Predictions of a model fitted to DFT for real and hypothetical materials (not simulated directly)

We ran ML-r2SCAN+rVV10 with HSE06 band edges on Pm-3m KMgF3(110) on I-42d CuGaSe2(101) and found that its hole barrier from KMgF3 into CuGaSe2 is -5.76 eV.

We ran ML-r2SCAN+rVV10 with HSE06 band edges on a Mn-for-La substitution in La3CuSiSe7 in P6_3 (in the growth environment that most promotes this defect) (remark: further charges may be stable) and found that its formation energy with the Fermi level at midgap is 0.68 eV.